A fitted model's guesses (not simulated directly).

| Formula | Space group | System | Method | Remark | Result |
|---|---|---|---|---|---|
| Ca2Au4Zn3Ge | P-4m2, No. 115 | - | ML-r2SCAN | - | formation energy -0.51 eV/atom |
| InAlOCl | Pmmn | Cl and Al on each other's sites, charge: 0 | ML-r2SCAN | - | energy to exchange two nearby atoms 3.93 eV |
| amorphous GeTeTiAlOx (Ge:Te:Ti:Al = 55:22:21:2) | - | - | ML-r²SCAN with HSE06's shift | a learned potential made the glass; this method failed a lab check | predicted Tauc gap 4.21 eV |
| amorphous SiYTiSrOx (Si:Y:Ti:Sr = 63:22:10:5) | - | - | an ML model of a learned potential | - | density 3.10 g/cm³ |
| In0.0625Al0.25Ga0.6875As/GaAs0.0625Sb0.9375 interface, coherently strained to (001)-oriented InP | - | - | ML-HSE06 + spin-orbit coupling | this method failed a lab check | electron barrier from the first layer into the second 0.45 eV |
| La6CoAu2(001) slab | P2_1/c, No. 14 | - | ML-r2SCAN | - | surface energy 0.77 J/m2 |
| tetragonal PbTiO3(210)/rhombohedral GeSb2Te4(0001) junction | - | - | ML-r²SCAN+rVV10 with HSE06 band edges | - | valence offset (film less substrate) -0.98 eV |
| Ba4N2BrCl | R-3m | - | ML-r²SCAN+rVV10 | - | mean electron effective mass 0.60 m_e |
| Zn5GaSn4 | P4/mmm, No. 123 | - | ML-r2SCAN | - | plasma frequency 9.28 eV |
| BaCa3Mg2Zn6Au8 | P-4m2, No. 115 | - | ML-r2SCAN | - | bulk modulus 68 GPa |
| monolayer HfS2 on Hf(111) | - | - | ML-r²SCAN+rVV10 with HSE06 band edges | this method failed a lab check | electron barrier 0.40 eV |
| ScAg4 on an O-terminated diamond(100) substrate | - | - | ML-r²SCAN with HSE06 band edges | this method failed a lab check | electron barrier 3.43 eV |
| Ni2CoGa | Immm, No. 71 | - | ML-r2SCAN | - | bulk modulus 192 GPa |
| SrYCdSe3 | Cmcm | - | ML-evGW0 | - | predicted band gap 1.44 eV |
| amorphous Si–C–O–H (36 at.% Si, 48 at.% C, 9 at.% O and 7 at.% H, 2.655 g/cm3) | - | - | ML-r²SCAN+rVV10 | a learned potential made the glass | Young's modulus 235 GPa |
| Na2Ti2W2O11 | Pnma, No. 62 | - | ML-r2SCAN | - | hole mass 6.8 m_e |